a-Hf0.72Si0.28O1.556N0.296 was studied in ML-r2SCAN with HSE06's shift (remark: a learned potential made the glass; this method failed a lab check), where its predicted Tauc gap equals 4.4 eV. Within ML-r2SCAN with HSE06's shift, a-Si0.82Zr0.18O1.479N0.347 (remark: a learned potential made the glass; this method failed a lab check) is found to have a predicted Tauc gap of 4.5 eV. Within ML-r2SCAN with HSE06's shift, amorphous Ta55Al32P13 oxide (remark: a learned potential made the glass; this method failed a lab check) is found to have a predicted Tauc gap of 4.9 eV. amorphous Ti56Si44 oxide was studied in ML-r2SCAN with HSE06's shift (remark: a learned potential made the glass; this method failed a lab check), where its predicted Tauc gap equals 4.4 eV.